Estimated by a model fitted to DFT

| compound | theory | work of separation W_sep [J/m^2] |
|---|---|---|
| Sn(100) [I4_1/amd]/ZrIr3(100) [Pm-3m] interface | surrogate r2SCAN+rVV10 | 3.92 |